# Properties predicted by machine learning for possibly hypothetical materials (not first-principles results)

When NaMgAs [P4/nmm, No. 129] (temp. 300 K) is calculated with ML-r²SCAN, the lattice thermal conductivity (c) is 1.44 W/(m K).